Machine-learning estimates, not calculations

Crystal  Theory  Remark  Separation work [J/m²]
Hf₃AlN(021)/NiGe(001) junction  surrogate r2SCAN+rVV10  -  3.77
Pm-3m CoAl(110) on I-42d ZnGeAs2(110)  surrogate r2SCAN+rVV10  this method failed a lab check: work of separation  2.05
Cu₂O(111)/MnPS₃(001) junction  surrogate r2SCAN+rVV10  -  0.63
Na(100)/Pd(100) junction  surrogate r2SCAN+rVV10  -  1.91
Nb₃Pt(111)/LaSeF(0001) junction  surrogate r2SCAN+rVV10  this method failed a lab check: work of separation  1.38
MgV₂O₆(001)/HfS₂(0001) junction  surrogate r2SCAN+rVV10  -  0.26
MoGe₂(101)/Ar(110) junction  surrogate r2SCAN+rVV10  this method failed a lab check: work of separation  0.17
Nb₂AlC(0001)/MgF₂(101) junction  surrogate r2SCAN+rVV10  this method failed a lab check: work of separation  1.22
KYS₂(0001)/YPO₄(100) junction  surrogate r2SCAN+rVV10  -  0.26
CuS(0001)/LaCuO₂(011̄2) junction  surrogate r2SCAN+rVV10  this method failed a lab check: work of separation  0.86
P6/mmm ZrB2(10-11) on Fd-3m Si(110)  surrogate r2SCAN+rVV10  this method failed a lab check: work of separation  2.8
NiB(010)/InAs(110) junction  surrogate r2SCAN+rVV10  this method failed a lab check: work of separation  1.21